Estimated by a model fitted to DFT

monoclinic HfO2, Cu_Hf substitution paired with a K interstitial by ML-estimated HSE06 => pair binding energy (Cu_Hf(-1) + K_i(+1) → Cu_Hf–K_i(0)) 1.27 eV
wurtzite ZnO, Cu in place of one Zn atom next to Ge on the Zn site by ML-estimated HSE06 => equilibrium binding energy at the valence band's top 0.01 eV
orthorhombic Si2N2O, Mn_Si-N_O complex by ML-predicted HSE06 (remark: shallow levels aren't counted) => thermodynamic charge transition level (0/-1) from the valence band 2.83 eV
β-Ga2O3 (C2/m), C-on-Ga substitution immediately neighbouring one C atom in an interstitial position by surrogate HSE06 (remark: shallow levels aren't counted) => +1/-1 level relative to the VBM 4.02 eV
SiC, diffusing In interstitials, q = +3, 4H by ML-predicted r2SCAN => migration barrier 2.14 eV
alpha-quartz SiO2 (P3221), nearest-neighbor pair of Zn substituting for Si and a B atom occupying a Si site by ML-HSE06 => complex binding energy for total charge -1 1.42 eV
wurtzite GaN (P63mc), S on N's site next to a vacancy of Ga by surrogate HSE06 => binding energy (positive if they attract) (between neutral defects) 4.02 eV
bixbyite Sc2O3, Fe_Sc-N_O complex by ML-HSE06 (remark: shallow levels aren't counted) => thermodynamic charge transition level (+1/0) from the valence band 2.09 eV
α-Al2O3, one Fe atom in place of a host Al atom in the first coordination shell of O at an interstitial site by estimated HSE06 (remark: shallow levels aren't counted) => transition level above valence band (-2/-3) 5.27 eV
c-Si, interstitial H next to an extra, interstitial Li atom by surrogate HSE06 => pair binding energy for a Fermi level at the valence band's top -0.31 eV
wurtzite AlN (P63mc), Sb on the Al sublattice next to Zr on the Al sublattice by surrogate HSE06 => pair binding energy (Sb_Al(0) + Zr_Al(-1) → Sb_Al–Zr_Al(-1)) 1.41 eV
hexagonal La2O3, W_La substitutional defect in the first coordination shell of the Zr-on-La substitution by ML-predicted HSE06 (remark: shallow levels aren't counted) => transition level above valence band (-2/-3) 4.87 eV
β-Si3N4, Mn(i)(+3) by estimated HSE06 => migration barrier 0.26 eV
m-ZrO2, Li on the Zr site next to Ti at a Zr site by ML-predicted HSE06 => complex binding energy, Li_Zr(-1) + Ti_Zr(0) → Li_Zr–Ti_Zr(-1) 0.42 eV
HfZrO4 (Pc), Ti_Hf substitution paired with a Li interstitial, an ordered alloy by ML-HSE06 (remark: shallow levels aren't counted) => thermodynamic charge transition level (0/-1) from the valence band 4.79 eV
zinc-blende ZnSe, Ca_Zn-Si_Zn pair by estimated HSE06 => fixed-charge binding energy for Ca_Zn(0) + Si_Zn(+2) → Ca_Zn–Si_Zn(+2) 0.19 eV